Machine-learning estimates, not calculations

crystal  functional  remark  result
CsPbCl3(100) (Pm-3m)/CaHCl(001) (P4/nmm) interface  ML-estimated r²SCAN+rVV10  -  interface separation energy 0.29 J/m^2
NdHg(110) (Pm-3m)/Tl2PtCl6(110) (Fm-3m) interface  ML-estimated r²SCAN+rVV10  this method failed a lab check: work of separation  interface separation energy 1.92 J/m^2
Y(0001) on RhSi(110) (FeSi structure)  ML-estimated r²SCAN+rVV10  this method has passed no lab check, and failed one on pairs that react  work of interfacial separation per unit area 3.48 J/m^2
ZrN(100) (Fm-3m)/CuSe2(001) (Pnnm) interface  ML-estimated r²SCAN+rVV10  -  interface separation energy 1.91 J/m^2
Ru(0001) (P63/mmc)/MgH2(110) (P42/mnm) interface  ML-estimated r²SCAN+rVV10  this method failed a lab check: work of separation  interface separation energy 2.13 J/m^2
CuZn(110) on Ta2O5(111) (B-type pentoxide structure)  ML-estimated r²SCAN+rVV10  this method failed a lab check: a work of adhesion's change between two substrates  work of interfacial separation per unit area 0.66 J/m^2
NbIr(110) (P4/mmm)/Dy(10-10) (P63/mmc) interface  ML-estimated r²SCAN+rVV10  -  interface separation energy 3.56 J/m^2
Ta3N5(110)/Re(0001) interface  ML-estimated r²SCAN+rVV10  this method failed its lab check  work of interfacial separation per unit area 2.75 J/m^2
W2B(101)/Cu3Au(111) interface  ML-estimated r²SCAN+rVV10  this method has passed no lab check, and failed one on pairs that react  work of interfacial separation per unit area 3.76 J/m^2
TaAs(001) (I41md)/Ir(111) (Fm-3m) interface  ML-estimated r²SCAN+rVV10  -  interface separation energy 6.33 J/m^2
TiB(210) (Pnma)/WTe2(001) (Pmn21) interface  ML-estimated r²SCAN+rVV10  -  interface separation energy 1.06 J/m^2
YPO4(110) (I41/amd)/ScAl3N4(010) (Cm) [wurtzite (11-20)] interface  ML-estimated r²SCAN+rVV10  -  interface separation energy 0.98 J/m^2
VTc(111) (Pm-3m)/Li3P(10-10) (P63/mmc) interface  ML-estimated r²SCAN+rVV10  this method failed a lab check: work of separation  interface separation energy 2.39 J/m^2
ZnGeN2(010) (Pna21)/Cu2ZnSnS4(100) (I-4) interface  ML-estimated r²SCAN+rVV10  -  interface separation energy 0.92 J/m^2
Ta2C(0001) (P-3m1)/ZnSiN2(010) (Pna21) interface  ML-estimated r²SCAN+rVV10  this method failed a lab check: work of separation  interface separation energy 3.41 J/m^2
Mg(10-11) (P63/mmc)/FeF2(101) (P42/mnm) interface  ML-estimated r²SCAN+rVV10  this method failed a lab check: work of separation  interface separation energy 1.74 J/m^2
Ca2SnO4(010) (Pbam)/GdGaO3(001) (Pnma) interface  ML-estimated r²SCAN+rVV10  -  interface separation energy 2.5 J/m^2
YTaO4(001) (P2/c)/SrTiO3(110) (Pm-3m) interface  ML-estimated r²SCAN+rVV10  -  interface separation energy 1.79 J/m^2
HfMo2(110) (Fd-3m)/BaAgP(10-10) (P63/mmc) interface  ML-estimated r²SCAN+rVV10  this method failed a lab check: work of separation  interface separation energy 2.28 J/m^2
Nb(110) (Im-3m)/Ru2Si(001) (Pnma) interface  ML-estimated r²SCAN+rVV10  -  interface separation energy 4.92 J/m^2
P4/nmm SrTiN2(001) on R-3m YOF(0001)  ML-estimated r²SCAN+rVV10  -  interface separation energy 0.48 J/m^2
SrNbO3(010) (Pnma)/Ni3N(10-11) (P6322) interface  ML-estimated r²SCAN+rVV10  -  interface separation energy 3.03 J/m^2
Pm-3m PrMg(100) on I41/a BaMoO4(001)  ML-estimated r²SCAN+rVV10  this method failed a lab check: work of separation  interface separation energy 2.32 J/m^2
Cs(100) (Im-3m)/Li(100) (Im-3m) interface  ML-estimated r²SCAN+rVV10  -  interface separation energy 0.27 J/m^2
AlB2(10-12) (P6/mmm)/RuAl(111) (Pm-3m) interface  ML-estimated r²SCAN+rVV10  -  interface separation energy 5.28 J/m^2
P63/mmc Nd(0001) on P63/mcm Ti5Si3(0001)  ML-estimated r²SCAN+rVV10  -  interface separation energy 2.79 J/m^2
Pm-3m Ca3PN(110) on R3m BaTiO3(11-20)  ML-estimated r²SCAN+rVV10  -  interface separation energy 0.83 J/m^2
Cu3NbS4(110) (P-43m)/YF3(010) (Pnma) interface  ML-estimated r²SCAN+rVV10  -  interface separation energy 0.45 J/m^2
Y3Ge4(001) (Cmcm)/PtSb(10-11) (P63/mmc) interface  ML-estimated r²SCAN+rVV10  -  interface separation energy 2.48 J/m^2
Mo3Ga(110) (Pm-3n)/SiO2(01-11) (P3221) interface  ML-estimated r²SCAN+rVV10  this method failed a lab check: work of separation  interface separation energy 2.42 J/m^2
P63/mmc Dy(0001) on Pca21 ZrO2(100)  ML-estimated r²SCAN+rVV10  this method failed a lab check: work of separation  interface separation energy 2.27 J/m^2
Pm-3m FeCo(110) on I-42d CuInSe2(101)  ML-estimated r²SCAN+rVV10  this method failed a lab check: work of separation  interface separation energy 1.99 J/m^2